A fitted model's guesses for possibly hypothetical materials (not simulated directly)

Calculations on thallium(I) orthovanadate (P6₃, No. 173) with ML-r²SCAN yield a square of the maximum thickness-mode electromechanical coupling factor of 4.4 %.